# Neural-network predictions for known or invented materials (not calculations)

Calculations on the junction between Ba0.5Sr0.5TiO3 and PbHf0.5Ge0.5O3, strained to LSAT (001) with an ML model of a dielectric-dependent hybrid + spin-orbit coupling (remark: this method failed a lab check) yield a valence band offset E_v(Ba0.5Sr0.5TiO3) − E_v(PbHf0.5Ge0.5O3) of -0.60 eV. With ML-r2SCAN+rVV10, we obtain for GaPt10Sr11Zn3 (space group R-3m) a compression modulus of 57 GPa. Calculations on the junction between In0.1875Al0.8125As0.6875P0.3125 and CdSe, strained to GaSb (001) with ML-HSE06 + spin-orbit coupling (remark: this method failed a lab check) yield a valence band offset E_v(In0.1875Al0.8125As0.6875P0.3125) − E_v(CdSe) of 0.65 eV. Calculations on a dilute Zn solute in Mo (space group Im-3m) with ML-r²SCAN yield a solution enthalpy referenced to the pure solute element of 0.47 eV. With ML-r2SCAN+rVV10, we obtain for Fe(110) bonded to C49-structured TiSi2(001) (remark: this method failed a lab check) an ideal work of separation (W_sep) of 4.04 J/m^2. With ML-r²SCAN, we obtain for BaO8Pa2Ti (space group C2/m) a heat of formation of -3.63 eV atom⁻¹. Calculations on Al3CaO16RbSi5 (space group P3) with ML-HSE yield an estimated energy gap of 6.49 eV. Calculations on F16Pd3Pt3Zn2 (space group I4/mmm) with ML-r2SCAN+rVV10 yield a shear modulus of 20.4 GPa. With ML-r²SCAN, we obtain for La4N8PaSc3Te (space group R3) an effective mass of holes of 0.94 mₑ. Calculations on MgGeF6·2H2O (space group P2_1/c) with ML-r²SCAN yield a shear modulus of 28.0 GPa. Calculations on Ta3Ti (space group Fm-3m) with ML-r²SCAN yield a ρ(300 K) of 30.3 μΩ cm. With ML-r²SCAN, we obtain for MgNi4Zn8 (space group R3m) a compression modulus of 122 GPa. With ML-r2SCAN+rVV10, we obtain for DyIn2S4Y (space group P6_3) (temperature: 300) a directionally averaged lattice thermal conductivity κ_l at 300 K for a monoisotopic composition (Peierls–Boltzmann equation, r2SCAN) of 0.83 W m-1 K-1. Calculations on the (012) face of OSeSn2 (space group Pmc2_1) with ML-r2SCAN+rVV10 yield a surface energy σ of 0.42 J/m^2. With ML-r2SCAN+rVV10, we obtain for KSnAs (space group P63mc) (at 300 K) a k_L (no isotope scattering) of 3.6 W m-1 K-1. With ML-r2SCAN+rVV10 with HSE06 band edges, we obtain for a magnesium-on-zinc antisite (Mg_Zn) in HfMgS4Zn (space group P4_122) (optimal growth conditions for forming the defect) (remark: further charges may be stable) an energy of defect formation with the Fermi level at the gap centre of -0.07 eV.